| Compound | Space group | Case | Functional | Remark | Result |
|---|---|---|---|---|---|
| monoclinic PuBiFr₂P₄ | C2 | - | ML-r2SCAN+rVV10 | - | electron effective mass 5.9 electron masses |
| rhombohedral TaSb₇Se₁₃ | R3m | (011̄5) slab | ML-r²SCAN | - | surface energy 0.18 J/m² |
| β-Ga₂O₃/β-Ga₀.₅Al₁.₅O₃ heterojunction, strained to β-Ga₂O₃ (010) | - | - | an ML model of a dielectric-dependent hybrid + SOC | this method failed a lab check | electron barrier from the first layer into the second 1.46 eV |
| Gd5Ni2Sb | I4/mcm | - | ML-r2SCAN+rVV10 | - | formation energy -0.52 eV per atom |
| CdP₂(100) [Pna2₁] on top of SrCeN₂(101̄4) [R3̄m] | - | - | ML-r2SCAN+rVV10 with HSE06 band edges | - | valence offset (film less substrate) 0.27 eV |
| amorphous SiO₂-WO₃-ZnO (32 mol% WO₃ and 7 mol% ZnO, balance SiO₂) | - | - | ML-r2SCAN+rVV10 | a learned potential made the glass | Young's modulus 46.3 GPa |
| a-Al₂O₃ covered by Ni₃Ru, with 2 interfacial O atoms per nm² | - | - | ML-r²SCAN | a learned potential made the glass; this method failed a lab check | effective work function 4.89 eV |
| amorphous Si₀.₅₂W₀.₃₉Sr₀.₀₉OxNy (N/(N+O) = 0.19) | - | - | ML-r2SCAN with HSE06's shift | a learned potential made the glass; this method failed a lab check | estimated Tauc gap 3.82 eV |
| amorphous Si₀.₆₆Y₀.₂₆La₀.₀₈OxNy (N/(N+O) = 0.38) | - | - | an ML model of a learned potential | - | density 3.80 g/cm³ |
| orthorhombic InSm₂Te | Cmcm | - | ML-PBEsol + SOC | - | phonon-limited resistivity at 300 K 50 μΩ cm |
| tetragonal Al₃CuV₂ | P4̄2₁m | - | ML-HSE06 | - | estimated band gap 0.00 eV |
| monoclinic NpTl₃Cs₂O₆ | C2/m | - | ML-r²SCAN | - | static dielectric constant 16.8 |
| tetragonal Rh₂₁Ni₃Zn₄U₄ | P4/mmm | (102) slab | ML-RPBE | - | adsorption energy of S by RPBE -2.25 eV |
| β-W | - | Mg at infinite dilution | ML-r²SCAN | - | heat of solution from its element 1.41 eV |
| monoclinic WY₂O₆ | - | (010) slab, from the bulk band edges | ML-HSE06 | - | ionization energy 8.20 eV |
| Zn2InTaN4 | I-42m | neutral N vacancy, N-rich | ML-r²SCAN | - | formation energy 2.69 eV |
| monoclinic BeLiF₃ | C2 | - | ML-HSE06 | - | estimated band gap 10.32 eV |
| ZrTe4 | P4/mcc | - | ML-PBEsol + SOC | - | phonon-limited resistivity at 300 K 69 μΩ cm |
| rhombohedral Zn₃AgY₄ | R3̄m | - | ML-HSE06 | - | estimated band gap 0.00 eV |
| RbCuH2F8 | Pm | - | ML-r²SCAN | - | static dielectric constant 5.67 |
| ReO3-type ScF₃ | - | - | ML-r2SCAN+U and HSE06 | - | static dielectric constant 7.2 |
| tetragonal Ir₃Ni₅ | P4/mmm | (Ni_Ir + Ir_Ni) defect complex, charge: 0 | ML-r²SCAN | - | energy to exchange two nearby atoms -0.15 eV |
| orthorhombic Pt₂Co₂Fe | Ama2 | - | ML-PBEsol | - | shear modulus 88 GPa |
| tetragonal PtRh₄Ta₅ | P4/mmm | (210) slab | ML-r²SCAN | - | work function 4.33 eV |
| β-gallia-structured Al₂O₃(100)/Ga(010) interface | - | - | ML-r2SCAN+rVV10 with HSE06 band edges | - | electron barrier 3.32 eV |
| monolayer ZrS2 on Ir(110) | - | - | ML-r2SCAN+rVV10 with HSE06 band edges | this method failed a lab check | electron barrier 0.69 eV |
| triclinic CuTl₃Nb₃Sr₆O₁₉ | P1̄ | (101) slab | ML-r²SCAN | - | surface energy 0.99 J/m² |
| triclinic Ga₁₁O₁₅N | P1 | - | ML-r²SCAN | - | formation energy -1.95 eV per atom |
| rhombohedral Mo₂FeNa₃O₉ | R3m | - | ML-r2SCAN+U and HSE06 | - | electronic permittivity 3.50 |
| bilayer GeBi₂S₄ | - | - | ML-r2SCAN+rVV10 | this method failed a lab check | work of separation 0.285 J/m² |
| Co(0001) on IrO2(110) (rutile structure) | - | - | ML-r2SCAN+rVV10 | this method failed a lab check | work of separation 2.90 J/m² |
| triclinic W₃CdS₄ | P1̄ | point defect Br_S, defect formation energy minimized over growth conditions | ML-r2SCAN with HSE06 band edges | further charges may be stable | formation energy with Fermi level in mid gap 1.27 eV |